These calculated values have been blurred a little, so none is exact

| formula | space group | system | theory | charge-state transition level (+/2+) referenced to the VBM [eV] |
|---|---|---|---|---|
| monoclinic hafnium oxide | #14 | W_Hf defect | approximate HSE06 | 3.11 |